Rough figures, taken from calculations and perturbed at random.

The predicted donor level (1+/0) above Ev for the vacancy–Al complex (V_{O}–Al_{Si}) in zirconium orthosilicate (ZrSiO4) (I41/amd, tetragonal), using approximate PBE0, is about 4.25 eV.
Approximate r2SCAN+rVV10 | the Sb(0001)/PdSe2 monolayer contact | unrelaxed work of separation W_sep | 0.07 J/m^2
Approximate DFT-r2SCAN | F solute in Au at 600 K | segregation energy at the most favourable site | about -0.1 eV
What does approximate DFT-HSE06 give for the segregation energy from bulk GaAs of a substitutional Si impurity (Al or Ga site) at the Al0.5Ga0.5As/GaAs(001) interface (1.56×10¹⁴/cm²)? 0.0 eV.
Applied to the junction between Al0.9375In0.0625Sb and InSb0.0625As0.9375, (001) orientation, at the in-plane lattice constant of GaSb, approximate HSE06 + spin-orbit coupling gives the conduction band offset ΔEc (positive if lower in In0.0625Al0.9375Sb) as about -1.4 eV.
For the vacancy–Ca complex (V_{N}–Ca_{Ga}) in wurtzite gallium(III) nitride (P63mc, hexagonal), the approximate DFT-r2SCAN donor level (1+/0) above Ev is about 0.32 eV.
In the approximate DFT-r2SCAN description of the Li–vacancy complex (Li_{i}–V_{Hf}) in baddeleyite-type hafnia, the metastable double acceptor level (1-/2-) above Ev is 0.71 eV.
Note that the approximate DFT-r2SCAN diffusion activation energy Q for the Re–vacancy pair moving on the Pt sublattice in fcc platinum is 3.77 eV.
In the approximate DFT-r2SCAN description of the vacancy–B complex (V_{C}–B_{C}) in diamond (carbon) (remark: B_C–v_C(-3) may not be converged), the pairing energy for (B_{C}-V_{C}) (q = -3) from B_{C} (q = -1) + V_{C} (q = -2) (energy cost of separating the pair) is about -1.3 eV.
With the approximate HSE06 + spin-orbit coupling functional, the conduction band offset ΔEc (positive if lower in Al0.875Ga0.125As) for Al0.875Ga0.125As/AlAs0.9375Sb0.0625 on GaAs(001) works out to about 0.00 eV.
With approximate DFT-HSE06, the metastable acceptor level (0/1-) below Ec for the vacancy–vacancy complex (V_{Ti}–V_{O}) in tetragonal STO (remark: sensitive to the host's soft mode; the perfect host can distort, which the reference lacks; the host may rearrange around v_O–v_Ti(0)) is about 1.59 eV.
For a system consisting of MoSeTe/MoSi2N4 bilayer, the approximate r2SCAN+rVV10 with HSE06 band edges conduction band offset ΔEc (positive if lower in MoSi2N4) is about 0.58 eV.
Modelling the junction between InP0.6875As0.3125 and InP0.1875As0.8125, (001) orientation, at the in-plane lattice constant of InP with approximate HSE06 + spin-orbit coupling, one finds that the valence band offset ΔEv (positive if lower in InAs0.8125P0.1875) is about -0.39 eV.
Within the approximate r2SCAN+rVV10 with HSE06 band edges approximation, the Ec − EF at the interface for the IrTe2/MoSi2N4 monolayer contact (remark: this method failed a lab check: a barrier's change between two contacts, against spectra) takes the value about 1.47 eV.
In the case of Be incorporated on Ge or Si sites at the boundary between the Si0.75Ge0.25 layer and the underlying Si(110) (1.19×10¹⁴/cm²) (remark: the alloy is an ordered stand-in), the segregation energy from bulk Si0.75Ge0.25 from approximate DFT-HSE06 is about 0.04 eV.
Within the approximate DFT-r2SCAN approximation, the metastable triple donor level (3+/2+) above Ev for the N–Al complex (N_{O}–Al_{Hf}) in HZO (HfZrO4) (Pc, monoclinic, ordered alloy structure) takes the value 1.6 eV.
With approximate DFT-r2SCAN, the segregation energy at the most favourable site for Ba solute in Ir at 750 K is about -3.81 eV.
When Y on Hf's site next to Y on Hf's site in HfO2 (Pca21) is treated with approximate DFT-HSE06, the pairing energy for neutral defects (energy cost of separating the pair) is 0.49 eV.
